Estimated by a model fitted to DFT

surrogate r²SCAN+rVV10 run on LiCl(100) with a GaSb(110) overlayer finished: work of separation W_sep = 0.2 J/m^2
surrogate r²SCAN+rVV10 run on FeP₂(101) with a BaHfN₂(001) overlayer finished: work of separation W_sep = 1.2 J/m^2
surrogate r²SCAN+rVV10 run on CoGe₂(110) with a TiSb₂(112) overlayer finished: work of separation W_sep = 2.1 J/m^2
surrogate r²SCAN+rVV10 run on PtAl(100) with a Nb₅Ge₃(110) overlayer finished: work of separation W_sep = 3.3 J/m^2